Properties predicted by machine learning (not calculations).

N2 Na4 O2 W1 (P3m1), temperature: 300; ML-r²SCAN; isotope-pure κph at T = 300 K, averaged over directions (BTE, r2SCAN): 4.2 W m-1 K-1
Cr(110)/TaB(101); ML-r2SCAN+rVV10 (remark: this method failed a lab check); ideal work of separation: 4.33 J m-2
ordered AgAl0.5Ga0.5O2 (I-4), neutral point defect V_O, O-rich conditions; ML-r2SCAN+rVV10; E_f: 3.81 eV
In1 Mg1 Pt2 Sr1 (I-4m2); ML-r²SCAN; formation energy: -0.85 eV per atom
magnesium ditelluride (Pa-3), absolute temperature 300 K; ML-r2SCAN+rVV10; κ_lat without phonon-isotope scattering: 4.7 W m-1 K-1
TaTiBe3Al10Rh4 (Immm); ML-GGA-PBEsol; G: 99 GPa
tetragonal ZrO2(001)/cubic ZrO2(110) junction; ML-r2SCAN+rVV10 with HSE06 band edges; valence band offset ΔEv (positive if lower in the substrate): -0.57 eV
a-Se63Ta37; ML-r2SCAN+rVV10 (remark: a learned potential made the glass); mass per unit volume: 8.19 g/cm^3
Pt3 Si7 (Im-3m), neutral point defect V_Pt, Pt-rich conditions; ML-r²SCAN; E_f: 3.12 eV
Ca1 Fe2 Os1 (P2_1/m); ML-r2SCAN, quasi-harmonic to first order; average linear CTE at 300 K (r2SCAN): 9.7 10⁻⁶/K
monolayer MoSSe (S side down) on VS2; ML-r2SCAN+rVV10; unrelaxed W_sep: 0.34 J m-2
Si covered by amorphous Ta0.9Nb0.1O2.5; ML-r2SCAN with hybrid band edges (remark: a learned potential made the glass; this method failed a lab check); conduction-band offset ΔEc (insulator minus the semiconductor): 0.52 eV